These calculated values have been blurred a little, so none is exact

| formula | symmetry | case | functional | remark | result |
|---|---|---|---|---|---|
| zinc-blende ZnS | - | Hf interstitial in charge state +4 | approximate HSE06 | In r2SCAN a form with the displaced host atom further from the guest, or the host further rearranged, lies up to 0.3 eV below the lowest compact form | migration energy (in all three dimensions) 0.77 eV |
| cuprite Cu2O | - | As(i) carrying total charge -1 | approximate r2SCAN | The lowest form's or the saddle's largest moves, in the smaller cell and then in HSE06, add up to over 0.8 Å, so HSE06's value is less sure | migration enthalpy (in all three dimensions) 0.73 eV |
| BN | P63/mmc | Ru migration by the interstitial mechanism, hexagonal, charge +1, unpaired electrons: 1 | approximate r2SCAN | If the spin changes on the way, to 3 unpaired electrons, the barrier in r2SCAN could be as low as 1.15 eV; If the spin changes on the way, to 3 unpaired electrons, the barrier in HSE06 could be as low as 1.23 eV | migration barrier (within the (0 0 1) plane) 1.73 eV |
| In2O3 | Ia-3 | Sb migration by the interstitial mechanism, bixbyite, charge +3 | approximate r2SCAN | In r2SCAN a form with the displaced host atom further from the guest, or the host further rearranged, lies up to 0.4 eV below the lowest compact form | rate-limiting migration barrier (in all three dimensions) 1.09 eV |